These calculated values have been blurred a little, so none is exact

[approximate hybrid DFT (HSE06)] wurtzite gallium(III) nitride, interstitial H next to Ca replacing Ga (H_i–Ca_Ga): Eb ((Ca_Ga–H_i)[0] from Ca_Ga[−] + H_i[+], positive means attraction) = 1.71 eV